formula, theory, remark, Schottky barrier height for electrons [eV]
Cu(100)/ML GeSe contact, ML-r2SCAN+rVV10 with HSE06 band edges, this method failed a lab check, 0.81
PdBi2/ML InSe contact, ML-r2SCAN+rVV10 with HSE06 band edges, this method failed a lab check, 0.08
monolayer SnSe on Pd(111), ML-r2SCAN+rVV10 with HSE06 band edges, this method failed a lab check, 0.71
ZrN(100)/ML GaSe contact, ML-r2SCAN+rVV10 with HSE06 band edges, this method failed a lab check, 0.47